ML-r2SCAN predicts that Sc3Co7C2 (space group R-3m, #166) has an E_f of -0.21 eV per atom.

ML-r2SCAN+U gives NaLiFe3F10 (space group P-1, #2) an E_f of -2.74 eV per atom.

ML-r2SCAN+rVV10 gives Sc4HfSb5 (space group Immm) an E_f of -1.03 eV per atom.

ML-r2SCAN predicts that MgAl6Nb6O18 (space group R-3, #148) has an E_f of -2.93 eV per atom.

ML-r2SCAN+rVV10 predicts that Np8W7Se14 (space group P3, #143) has an E_f of -1.12 eV per atom.

ML-r2SCAN predicts that K4HgMo3O12 (space group P2/c, #13) has an E_f of -2.04 eV per atom.

ML-r2SCAN gives Sr2Ca4V3O12F3 (space group C2/c, #15) an E_f of -3.33 eV per atom.

ML-r2SCAN gives Y2Ag2SbSi (space group P-6m2, #187) an E_f of -0.65 eV per atom.